A machine-learned model estimated all of the following values to approximate the stated functional; they are not calculations or measurements. Some random noise has been added.

In this work, the binding energy (cost of moving the two defects far apart, all species neutral) for the nearest-neighbour pair of an extra Ta atom between lattice sites and Mn at a site normally held by Si in HfSiO4 at the estimated HSE06 level is 7.5 eV.
For the pair binding energy (energy of the isolated neutral defects minus that of the neutral pair) of the first-neighbour pair formed by a single Y atom replacing Ga and the Mn interstitial in Ga2O3 (C2/m), estimated HSE06 yields about 0.4 eV.
With the estimated HSE06 functional, the pairwise binding energy for Li at an interstitial site adjacent to Sb on the Si sublattice in SiO2 (remark: all defects neutral) works out to 1.6 eV.
The pairwise binding energy obtained with estimated HSE06 for an interstitial S atom and one Sc atom in place of a host N atom in adjacent positions in the orthorhombic Si2N2O lattice (remark: all defects neutral) is 4.1 eV.
The defect-pair binding energy for F at a site normally held by O adjacent to Hf on the Y sublattice in bixbyite Y2O3 (remark: all defects neutral), according to estimated HSE06, is 0.7 eV.
Going by estimated HSE06, the neutral-state binding energy for the first-neighbour pair formed by Ca at a site normally held by Si and the La-on-Si substitution in 3C-SiC should be 0.37 eV.
Evaluating the pair stabilization energy (energy saved by combining two neutral defects into a neutral complex) for monolayer MoSe2 with a single C atom replacing Mo sitting right next to the Br-on-Se substitution with estimated HSE06 gives 2.0 eV.
According to estimated HSE06, the defect-pair binding energy for the first-neighbour pair formed by interstitial Ni and a single Sn atom replacing Si in SiC (F-43m) (remark: all defects neutral) equals about 0.6 eV.
The value we adopt for the estimated HSE06 pair binding energy (neutral charge states, negative if unbound) of the nearest-neighbour pair of one H atom in place of a host O atom and one Ga atom in place of a host Sr atom in tetragonal SrTiO3 is 2.3 eV.
For Se substituting for Te adjacent to Bi occupying one Cd site in CdTe (F-43m), the defect-pair binding energy (all species neutral, positive for attraction) expected from estimated HSE06 is about 0.4 eV.
The pair stabilization energy (energy saved by combining two neutral defects into a neutral complex) that estimated HSE06 assigns to the nearest-neighbour pair of one Li atom in an interstitial position and the Au interstitial in zinc-blende ZnSe is 1.45 eV.
For the Cr interstitial in the first coordination shell of the Cr-on-Ga substitution in β-Ga2O3, the estimated HSE06 binding energy (cost of moving the two defects far apart, all species neutral) is 2.34 eV.
Evaluating the complex binding energy (sum of the two neutral formation energies minus that of the neutral pair) for the Na-on-B substitution in the first coordination shell of a single H atom replacing N in BN (P63/mmc) with estimated HSE06 gives about 5.6 eV.
